Estimated by a model fitted to DFT

formula	method	work of separation [J m-2]
P4/mmm TaRu(101) on Cmcm Hf3AlN(001)	ML-estimated r2SCAN+rVV10	4.03